* Pt3Sn(111) bonded to LiAlO2(100): ML-r²SCAN+rVV10 (remark: this method failed a lab check) work of adhesion (at most twice the metal's surface energy) 0.6 J/m²
* Al(111) bonded to TaN-terminated Ta2N(10−11): ML-r²SCAN+rVV10 (remark: this method failed a lab check) work of adhesion (at most twice the metal's surface energy) 2.1 J/m²
* Cu(111) bonded to TaC(110): ML-r²SCAN+rVV10 (remark: this method failed a lab check) work of adhesion (at most twice the metal's surface energy) 3.7 J/m²
* Re(0001) on HfSi(210) (FeB structure): ML-r²SCAN+rVV10 (remark: this method failed a lab check) work of adhesion (at most twice the metal's surface energy) 4.2 J/m²
* Ag(001) bonded to Mo5Si3(101): ML-r²SCAN+rVV10 (remark: this method failed a lab check) work of adhesion (at most twice the metal's surface energy) 2.5 J/m²
* Sr(001) bonded to diamond-type C(111): ML-r²SCAN+rVV10 (remark: this method failed a lab check) work of adhesion (at most twice the metal's surface energy) 0.9 J/m²
* CoAl(110) bonded to HfSi(210): ML-r²SCAN+rVV10 (remark: this method failed a lab check) work of adhesion (at most twice the metal's surface energy) 3.3 J/m²
* Al3Sc(111) bonded to CoSi2(110): ML-r²SCAN+rVV10 (remark: this method failed a lab check) work of adhesion (at most twice the metal's surface energy) 2.9 J/m²
* Ag(111) bonded to Ga-terminated Ti2GaC(0001): ML-r²SCAN+rVV10 (remark: this method failed a lab check) work of adhesion (at most twice the metal's surface energy) 2.2 J/m²
* Ga(010) bonded to CaMoO4(001): ML-r²SCAN+rVV10 (remark: this method failed a lab check) work of adhesion (at most twice the metal's surface energy) 0.6 J/m²
* Nb(110) bonded to VB(101): ML-r²SCAN+rVV10 (remark: this method failed a lab check) work of adhesion (at most twice the metal's surface energy) 4.9 J/m²
* TiN(001) bonded to Ca-terminated CaTiO3(010): ML-r²SCAN+rVV10 (remark: this method failed a lab check) work of adhesion (at most twice the metal's surface energy) 1.1 J/m²
* Nb(110) bonded to TaB(101): ML-r²SCAN+rVV10 (remark: this method failed a lab check) work of adhesion (at most twice the metal's surface energy) 4.6 J/m²
* La(111) on IrSi(011) (MnP structure): ML-r²SCAN+rVV10 (remark: this method failed a lab check) work of adhesion (at most twice the metal's surface energy) 1.7 J/m²
* Cu(111) bonded to Al-terminated Ti2AlN(0001): ML-r²SCAN+rVV10 (remark: this method failed a lab check) work of adhesion (at most twice the metal's surface energy) 3.4 J/m²
* Sb(0001) on NiSi2(110) (fluorite structure): ML-r²SCAN+rVV10 (remark: this method failed a lab check) work of adhesion (at most twice the metal's surface energy) 0.6 J/m²
* Ni(111) bonded to Ta-terminated Ta2N(0001): ML-r²SCAN+rVV10 (remark: this method failed a lab check) work of adhesion (at most twice the metal's surface energy) 4.8 J/m²
* Ag(111) on Al-ended Ta2AlC(0001) (211 MAX structure): ML-r²SCAN+rVV10 (remark: this method failed a lab check) work of adhesion (at most twice the metal's surface energy) 2.5 J/m²
* Ag(001) on Si2N2O(110) (sinoite structure): ML-r²SCAN+rVV10 (remark: this method failed a lab check) work of adhesion (at most twice the metal's surface energy) 1.2 J/m²
* Sr(111) bonded to AlN(10−10): ML-r²SCAN+rVV10 (remark: this method failed a lab check) work of adhesion (at most twice the metal's surface energy) 0.9 J/m²
* Pb(001) bonded to KBr(001): ML-r²SCAN+rVV10 (remark: this method failed a lab check) work of adhesion (at most twice the metal's surface energy) 0.23 J/m²
* Ca(111) bonded to MoO2(−101): ML-r²SCAN+rVV10 (remark: this method failed a lab check) work of adhesion (at most twice the metal's surface energy) 1.2 J/m²
* NiAl(110) bonded to V-terminated SrVO3(001): ML-r²SCAN+rVV10 (remark: this method failed a lab check) work of adhesion (at most twice the metal's surface energy) 1.6 J/m²
* La(001) bonded to Li-terminated LiAlO2(101): ML-r²SCAN+rVV10 (remark: this method failed a lab check) work of adhesion (at most twice the metal's surface energy) 1.1 J/m²